These calculated values have been blurred a little, so none is exact.

For the Ge0.625Si0.375–Sn0.0625Ge0.9375 heterointerface, coherently strained to (110)-oriented Si0.375Ge0.625, the approximate HSE06+SOC CBO (second layer relative to the first layer) is -0.1 eV.
Method: approximate HSE06+SOC; property: CBO (second layer relative to the first layer); structure: the In0.125Al0.625Ga0.25N–Al0.8125In0.1875N heterointerface, coherently strained to (0001)-oriented GaN; value: about -0.03 eV.
Note on β-Al0.5In0.25Ga1.25O3/β-Al0.25In0.25Ga1.5O3 on β-Al0.5In0.25Ga1.25O3(010): CBO (second layer relative to the first layer) with approximate dielectric-dependent hybrid+SOC is -0.1 eV.
Checked the approximate HSE06+SOC CBO (second layer relative to the first layer) for InAs/InAs0.6875P0.3125 on InAs0.6875P0.3125(001) and got 0.23 eV.
The short answer is that the approximate HSE06+SOC CBO (second layer relative to the first layer) for Al0.375Ga0.625As0.8125Sb0.1875/GaAs0.6875Sb0.3125 on GaAs(001) is -0.15 eV.
The short answer is that the approximate HSE06+SOC CBO (second layer relative to the first layer) for the In0.8125Al0.125Ga0.0625As–AlSb0.8125As0.1875 heterointerface, coherently strained to (001)-oriented InAs is about 1.02 eV.
When the Mg0.1875Zn0.8125Se–ZnTe0.1875Se0.8125 heterointerface, coherently strained to (001)-oriented GaAs is treated with approximate HSE06+SOC, the CBO (second layer relative to the first layer) is -0.30 eV.
If you need the CBO (second layer relative to the first layer) for the β-Ga1.5Al0.5O3–β-Ga1.25Al0.75O3 heterointerface, coherently strained to (001)-oriented β-Al0.75Ga1.25O3, approximate dielectric-dependent hybrid+SOC gives 0.38 eV.
System: the GaP0.9375As0.0625–AlSb0.0625P0.9375 heterointerface, coherently strained to (110)-oriented GaP; functional: approximate HSE06+SOC; CBO (second layer relative to the first layer): about -0.66 eV.
The approximate HSE06+SOC CBO (second layer relative to the first layer) for the Ga0.125In0.875P–Al0.1875In0.8125P heterointerface, coherently strained to (001)-oriented InP is 0.34 eV.
System: the β-AlGaO3–β-In0.5Al1.5O3 heterointerface, coherently strained to (001)-oriented β-Al1.5In0.5O3; functional: approximate dielectric-dependent hybrid+SOC; CBO (second layer relative to the first layer): -0.07 eV.
For the Ca0.5Sr0.5SnO3–SrHfO3 heterointerface, coherently strained to (001)-oriented Sr0.5Ca0.5SnO3 (remark: this method failed a lab check: barrier for electrons), the CBO (second layer relative to the first layer) at the approximate dielectric-dependent hybrid+SOC level of theory is about 2.10 eV.
In this work, the CBO (second layer relative to the first layer) for In0.375Al0.625As0.5P0.5/In0.625Ga0.375As0.0625P0.9375 on GaAs0.875Sb0.125(110) at the approximate HSE06+SOC level is -0.2 eV.
In approximate HSE06+SOC, the CBO (second layer relative to the first layer) associated with the In0.875Al0.125As0.3125P0.6875–In0.6875Ga0.3125As0.5P0.5 heterointerface, coherently strained to (001)-oriented InP is 0.10 eV.
